Estimated by a model fitted to DFT

Within ML-predicted hybrid DFT (HSE06), Re_Ga-Re_Ga in hexagonal GaN is found to have a binding energy (energy cost of separating the pair) for (Re_Ga-Re_Ga)⁺⁴ from Re_Ga⁺² + Re_Ga⁺² of -1.64 eV. Ti_W-Crᵢ in 2H-WSe₂ was studied in ML-predicted hybrid DFT (HSE06), where its binding energy (energy cost of separating the pair) for Fermi level in the middle of the gap equals 1.98 eV. Be on Si's site next to Hf on C's site in 4H-SiC (P63mc) was studied in estimated hybrid DFT (HSE06), where its binding energy (energy cost of separating the pair) for neutral defects equals 4.23 eV. Zn on Si's site next to a vacancy of N in β-Si3N4 (P63/m) was studied in ML-estimated hybrid DFT (HSE06), where its binding energy (energy cost of separating the pair) for neutral defects equals 4.82 eV. Ga_Zr-Li_Zr in monoclinic ZrO₂ was studied in estimated hybrid DFT (HSE06), where its binding energy (energy cost of separating the pair) for Fermi level in the middle of the gap equals -0.21 eV. S on N's site next to Sn on Al's site in wurtzite AlN (P63mc) was studied in surrogate hybrid DFT (HSE06), where its binding energy (energy cost of separating the pair) for (S_N-Sn_Al)⁻¹ from S_N⁰ + Sn_Al⁻¹ equals 1 eV. Within estimated hybrid DFT (HSE06), P_O-Si_Hf in baddeleyite-type HfO₂ is found to have a binding energy (energy cost of separating the pair) for (P_O-Si_Hf)⁺⁷ from P_O⁺⁷ + Si_Hf⁰ of 2.85 eV. Hᵢ-Kᵢ in C-type Sc₂O₃ was studied in ML-hybrid DFT (HSE06), where its binding energy (energy cost of separating the pair) for (Hᵢ-Kᵢ)⁰ from Hᵢ⁻¹ + Kᵢ⁺¹ equals 0.54 eV. Within estimated hybrid DFT (HSE06), Ba on Al's site next to interstitial F in zinc-blende AlAs (F-43m) is found to have a binding energy (energy cost of separating the pair) for (Ba_Al-Fᵢ)⁻² from Ba_Al⁻¹ + Fᵢ⁻¹ of 0.17 eV. Within ML-estimated hybrid DFT (HSE06), C_O-Fe_Si in quartz (SiO₂) (P3₂21) is found to have a binding energy (energy cost of separating the pair) for (C_O-Fe_Si)⁺¹ from C_O⁺² + Fe_Si⁻¹ of 4.54 eV. Within ML-hybrid DFT (HSE06), Mn_In-Sn_In in cubic In₂O₃ is found to have a binding energy (energy cost of separating the pair) for (Mn_In-Sn_In)⁺³ from Mn_In⁺² + Sn_In⁺¹ of -0.62 eV. Within ML-estimated hybrid DFT (HSE06), La on Ti's site next to Y on Ti's site in anatase TiO2 (I41/amd) is found to have a binding energy (energy cost of separating the pair) for neutral defects of 0.3 eV. Ba on Zn's site next to interstitial Mn in wurtzite ZnO (P63mc) was studied in ML-predicted hybrid DFT (HSE06), where its binding energy (energy cost of separating the pair) for (Ba_Zn-Mnᵢ)⁺⁴ from Ba_Zn⁰ + Mnᵢ⁺⁴ equals -0.03 eV. Be_Hf-W_Hf in tetragonal HfSiO₄ (I4₁/amd) was studied in surrogate hybrid DFT (HSE06), where its binding energy (energy cost of separating the pair) for neutral defects equals 5.6 eV. Within ML-hybrid DFT (HSE06), As_O-Mnᵢ in monoclinic ZnGaInO₄ (P2/m) (modeled as an ordered alloy) is found to have a binding energy (energy cost of separating the pair) for (As_O-Mnᵢ)⁺⁶ from As_O⁺³ + Mnᵢ⁺³ of -1.51 eV. Within ML-estimated hybrid DFT (HSE06), Bi_Si-Crᵢ in diamond cubic Si is found to have a binding energy (energy cost of separating the pair) for Fermi level in the middle of the gap of -0.27 eV. Within ML-estimated hybrid DFT (HSE06), As on Te's site next to S on Te's site in zinc-blende CdTe (F-43m) is found to have a binding energy (energy cost of separating the pair) for neutral defects of -0.09 eV. Zn_In-Clᵢ in ZB InP was studied in estimated hybrid DFT (HSE06), where its binding energy (energy cost of separating the pair) for neutral defects equals 1.66 eV. Within ML-predicted hybrid DFT (HSE06), Se_O-Niᵢ in alpha-Al₂O₃ is found to have a binding energy (energy cost of separating the pair) for (Se_O-Niᵢ)⁰ from Se_O⁰ + Niᵢ⁰ of 0.49 eV. F_O-Se_O in α-quartz GeO₂ (P3₁21) was studied in ML-hybrid DFT (HSE06), where its binding energy (energy cost of separating the pair) for (F_O-Se_O)⁺¹ from F_O⁺¹ + Se_O⁰ equals 0.49 eV. Within estimated hybrid DFT (HSE06), Al_Hf-Cd_Zr in monoclinic ordered Hf₀.₅Zr₀.₅O₂ (Pc) (modeled as an ordered alloy) is found to have a binding energy (energy cost of separating the pair) for (Al_Hf-Cd_Zr)⁻¹ from Al_Hf⁰ + Cd_Zr⁻¹ of 1.09 eV. Within ML-estimated hybrid DFT (HSE06), Cuᵢ-Naᵢ in beta-Ga₂O₃ (C2/m) is found to have a binding energy (energy cost of separating the pair) for (Cuᵢ-Naᵢ)⁺² from Cuᵢ⁺¹ + Naᵢ⁺¹ of -0.13 eV. Cuᵢ-Cuᵢ in tetragonal rutile SnO₂ was studied in surrogate hybrid DFT (HSE06), where its binding energy (energy cost of separating the pair) for (Cuᵢ-Cuᵢ)⁺³ from Cuᵢ⁺¹ + Cuᵢ⁺² equals -0.34 eV. Within ML-estimated hybrid DFT (HSE06), F_N-Crᵢ in sinoite (Si₂N₂O) is found to have a binding energy (energy cost of separating the pair) for (F_N-Crᵢ)⁻¹ from F_N⁻¹ + Crᵢ⁰ of 2.27 eV. W_Zn-Kᵢ in cubic ZnTe was studied in ML-estimated hybrid DFT (HSE06), where its binding energy (energy cost of separating the pair) for neutral defects equals 0.85 eV. Within estimated hybrid DFT (HSE06), Be on Ga's site next to interstitial Cl in zinc-blende GaAs (F-43m) is found to have a binding energy (energy cost of separating the pair) for (Be_Ga-Clᵢ)⁰ from Be_Ga⁻¹ + Clᵢ⁺¹ of 0.82 eV. Within surrogate hybrid DFT (HSE06), Cu_C-Mg_C in cubic C (Fd3̄m) is found to have a binding energy (energy cost of separating the pair) for neutral defects of 6.77 eV. P on W's site next to Si on S's site in 2H-WS2 (P63/mmc) was studied in ML-hybrid DFT (HSE06), where its binding energy (energy cost of separating the pair) for (P_W-Si_S)⁰ from P_W⁰ + Si_S⁰ equals 0.76 eV. Within ML-estimated hybrid DFT (HSE06), a complex of a Hf-for-Zn substitution and a B-for-Zn substitution in cubic ZnS is found to have a binding energy (energy cost of separating the pair) for neutral defects of 0.37 eV. Within ML-estimated hybrid DFT (HSE06), La_Sr-Zr_Sr in antiferrodistortive TiSrO₃ is found to have a binding energy (energy cost of separating the pair) for Fermi level at the host's own trapped hole's level of -0.09 eV. Hf on Ga's site next to Si on Ga's site in zinc-blende GaP (F-43m) was studied in ML-hybrid DFT (HSE06), where its binding energy (energy cost of separating the pair) for neutral defects equals -0.21 eV. Ga on Ca's site next to O on F's site in CaF2 (Fm-3m) was studied in surrogate hybrid DFT (HSE06), where its binding energy (energy cost of separating the pair) for (Ga_Ca-O_F)⁻² from Ga_Ca⁻¹ + O_F⁻¹ equals 0.08 eV.